A (201̄) slab of MoAlSn in C2 was studied in ML-RPBE, where its adsorption energy of atomic hydrogen at the GGA-RPBE level equals -0.35 eV.
A (103) slab of Co₄Cu₃Ge₈Au in I4̄ was studied in ML-RPBE, where its adsorption energy of atomic nitrogen at the GGA-RPBE level equals 0.71 eV.
Within ML-r²SCAN, the (0001) surface of Co3Sb in P-6m2 is found to have a r2SCAN-calculated adsorption energy E_ads for NH₃ of -0.68 eV.
Within ML-r²SCAN, a (100) slab of GaO in Fm3̄m is found to have an E_ad of S using r²SCAN of 0.12 eV.